Machine-learning estimates for real and hypothetical materials

We ran ML-DFT (r2SCAN) on Mn in dilute solid solution in calcium (Ca) (space group Fm$\bar{3}$m) and found that its heat of solution from its element is 0.74 eV.
We ran ML-DFT (r2SCAN) on the (10-12) surface of Gd2SnN3 (space group P-3m1) and found that its surface energy is 0.79 J/m2.